Estimates for ideal, clean interfaces

barium magnesium fluoride (010) on strontium pyrotantalate (010) | ML-estimated r2SCAN+rVV10 | separation work 1.1 J/m²
TiGa3 (112) on Gd2BiO2 (001) | ML-estimated r2SCAN+rVV10 | separation work 2.08 J/m²
P63/mmc Zn(0001) on Fd-3m Pd13Te3(111) | ML-estimated r2SCAN+rVV10 | separation work 2.93 J/m²
Zr3O (10-11) on YbIn (100) | ML-estimated r2SCAN+rVV10 | separation work 2.59 J/m²
Ta5B6 (010) on silicon (111) | ML-estimated r2SCAN+rVV10 (remark: this method failed a lab check: work of separation) | separation work 3.51 J/m²
iridium (001)/Ta-terminated ditantalum nitride (0001) (ε-Fe2N structure) interface | ML-estimated r2SCAN+rVV10 (remark: this method has passed no lab check, and failed one on pairs that react) | ideal work of separation (W_sep) 7.61 J/m²
Nb3Si (100) on Nb3Pt (100) | ML-estimated r2SCAN+rVV10 | separation work 4.9 J/m²
Ag3AsSe3 (11-20) on RbLaO2 (10-14) | ML-estimated r2SCAN+rVV10 | separation work 0.72 J/m²